ML-r2SCAN+rVV10 with HSE06 band edges predicts that monolayer ZrNCl on TiN(100) (remark: this method failed a lab check) has a φ<sub>Bn</sub> of -0.04 eV.
ML-r2SCAN with HSE06 band edges predicts that a substitutional B impurity at the vanadium site in Sr<sub>2</sub>BiV<sub>3</sub>O<sub>11</sub> (space group No. 2) (remark: further charges may be stable) has a (0/1+) thermodynamic transition level above the valence band edge of 1.06 eV.
ML-r2SCAN+rVV10 with HSE06 band edges gives the vanadium disulfide/ML zirconium trisulfide contact (remark: this method failed a lab check) a φ<sub>Bn</sub> of 0.95 eV.
ML-r²SCAN gives CdNi on amorphous Al2O3 with 4.5 O/nm² between them (remark: a learned potential made the glass; this method failed a lab check) an effective metal work function of 5.00 eV.
ML-r2SCAN+rVV10 predicts that the orthorhombic palladium monosilicide (011)/orthorhombic ruthenium diantimonide (101) interface (remark: this method failed a lab check) has a work per unit area to separate the interface into two free surfaces of 2.10 J m-2.
ML-r2SCAN+rVV10 predicts that vacancy-ordered double perovskite Rb<sub>2</sub>PtI<sub>6</sub> has an electron effective mass m* of 0.32 m₀.
ML-HSE06 + spin-orbit coupling predicts that the In<sub>0.1875</sub>Al<sub>0.8125</sub>As<sub>0.5</sub>P<sub>0.5</sub>/Sn<sub>0.09375</sub>Ge<sub>0.90625</sub> heterojunction, strained to Al<sub>0.8125</sub>Ga<sub>0.1875</sub>As (001) (remark: this method failed a lab check) has a valence band offset E<sub>v</sub>(In<sub>0.1875</sub>Al<sub>0.8125</sub>As<sub>0.5</sub>P<sub>0.5</sub>) − E<sub>v</sub>(Ge<sub>0.90625</sub>Sn<sub>0.09375</sub>) of -1.46 eV.
ML-r2SCAN with HSE06's shift predicts that S<sub>66</sub>Sb<sub>18</sub>Se<sub>13</sub>As<sub>3</sub> glass (remark: a learned potential made the glass; this method failed a lab check) has an estimated Tauc gap of 1.72 eV.
ML-r²SCAN gives amorphous Al73Si18Hf9 oxide (remark: a learned potential made the glass) a static dielectric constant of 8.5.
ML-r²SCAN gives the (001) Y<sub>3</sub>Ti<sub>6</sub>Nb<sub>3</sub>Pd<sub>28</sub> surface (space group No. 25) a work function Φ of 4.33 eV.
ML-r2SCAN with HSE06 band edges gives a N vacancy in Ge<sub>3</sub>N<sub>4</sub> (space group No. 227) (remark: further charges may be stable) a (1-/0) thermodynamic transition level above the valence band edge of 3.05 eV.
ML-r²SCAN predicts that the (102) Co<sub>2</sub>Pt<sub>9</sub>Cu surface (space group No. 123) has a work function Φ of 5.23 eV.
ML-RPBE gives the (103) Ba<sub>2</sub>La<sub>2</sub>MgZr<sub>2</sub>Ag surface (space group No. 129) an adsorption energy of atomic hydrogen at the GGA-RPBE level of -0.71 eV.
ML-r²SCAN gives Ti<sub>8</sub>NbC<sub>5</sub> (space group No. 1) a direction-averaged coefficient of linear thermal expansion (CLTE) at 300 K of 5.4 10⁻⁶/K.
ML-r2SCAN+rVV10 predicts that As<sub>38</sub>S<sub>32</sub>Ga<sub>30</sub> glass (remark: a learned potential made the glass) has a Young's modulus E of 45.2 GPa.
ML-r²SCAN predicts that La3VO7 (space group Cmcm) has a low-frequency dielectric constant of 87.
ML-HSE predicts that C14H14AgN2O6 (space group P-1) has an estimated band gap E<sub>g</sub> of 3.23 eV.
ML-r²SCAN gives Zr<sub>0.49</sub>W<sub>0.34</sub>Ca<sub>0.17</sub>O<sub>0.33</sub>N<sub>1.23</sub> glass (remark: a learned potential made the glass) a static dielectric constant of 23.3.
ML-r²SCAN predicts that Se<sub>68</sub>Te<sub>27</sub>Ta<sub>5</sub> glass (remark: a learned potential made the glass) has a static dielectric constant of 17.5.
ML-r2SCAN+U predicts that Ca<sub>2</sub>Fe<sub>3</sub>Ni<sub>4</sub>Te<sub>2</sub>O<sub>16</sub> (space group No. 14) (at a temperature of 300 K) has a κ<sub>L</sub> (isotopically pure) of 5.0 W/mK.
ML-HSE predicts that Ag5Br4F (space group C2/c) has an estimated band gap E<sub>g</sub> of 1.72 eV.
ML-r2SCANh gives CaBi<sub>4</sub>Si<sub>3</sub>O<sub>13</sub> (space group No. 173) (remark: without LO-TO splitting) a highest Γ-point phonon frequency of 1027 cm-1.
ML-r²SCAN gives Ga in Ag at 750 K a free energy of grain boundary segregation of -0.19 eV.
an ML model of a dielectric-dependent hybrid + spin-orbit coupling gives SrHfO3/LaLuO3 on BaSnO3(001) (remark: this method failed a lab check) a conduction band offset E<sub>c</sub>(LaLuO<sub>3</sub>) − E<sub>c</sub>(SrHfO<sub>3</sub>) of 1.04 eV.